Every entry in this file is a machine-learned estimate of what the listed functional would return, not a calculated or measured result. Some random noise has been added.

The dopant segregation energy (best interface site relative to the semiconductor interior, negative if the interface is preferred) obtained with ML-predicted r2SCAN for an interface between amorphous HfTiO4 and Si(001) containing the Ta_i defect (remark: an idealized interface; a learned potential made the glass) is about -0.5 eV.
The table lists the ML-predicted r2SCAN segregation energy (negative when the best interface site is more stable than a site inside the semiconductor) for the Ti_i defect at the interface of Si(110) with an overlayer of Ir (remark: an idealized interface) as -2.1 eV.
We report the ML-predicted r2SCAN segregation energy per atom (most stable interface position minus a position inside the semiconductor) for Al at a site normally held by Si at the plane of contact between C49-TiSi2 and SiGe(110) (remark: an idealized interface) as -0.7 eV.
If you need the segregation energy (energy change on moving the dopant from inside the semiconductor to its most stable interface site) for one vanadium atom in an interstitial position at the buried interface of Ti (hcp)-covered Si(001) (remark: an idealized interface), ML-predicted r2SCAN gives -3.0 eV.
When the Hf interstitial at the plane of contact between Bi and Si(001) (remark: an idealized interface) is treated with ML-predicted r2SCAN, the interfacial segregation energy (energy at the preferred interface site, taking the semiconductor interior as zero) is -0.80 eV.
For the Bi-on-Si substitution at the junction of ScRh3 (relaxed from COD 2310176) and Si(110) (remark: an idealized interface), the ML-predicted r2SCAN interfacial segregation energy is about -1.5 eV.
We report the ML-predicted r2SCAN segregation energy per atom (most stable interface position minus a position inside the semiconductor) for Bi occupying one Si site placed at the VGe2-on-Si(001) interface (remark: an idealized interface) as -1.4 eV.
Within ML-predicted r2SCAN, the dopant segregation energy (positive if the dopant prefers the semiconductor interior to every interface site) for the TiB2/Si(111) heterointerface hosting substitutional Te on the Si site (remark: an idealized interface) comes to -2.2 eV.
With the ML-predicted r2SCAN functional, the bulk-to-interface transfer energy (dopant energy at the best interface site minus that in the semiconductor) for an interface between NbB and Si(111) containing the Bi_Si substitutional defect (remark: an idealized interface) works out to about -1.3 eV.
Within ML-predicted r2SCAN, the interface segregation energy (referenced to the dopant inside the semiconductor, negative if the best interface site attracts it) for Sb on a host lattice site at the interface of TiGa3 on Si(001) (remark: an idealized interface) comes to -0.49 eV.
For one Na atom in an interstitial position at the interface of SiGe(110) with an overlayer of C49-TiSi2 (remark: an idealized interface), the best-site segregation energy (interface minus semiconductor interior) expected from ML-predicted r2SCAN is -1.5 eV.
According to ML-predicted r2SCAN, the minimum segregation energy (interface minus semiconductor interior, at the most favourable site) for an interstitial B atom at the boundary between Si(110) and a film of Sr5Ge3 (remark: an idealized interface) equals -2.95 eV.
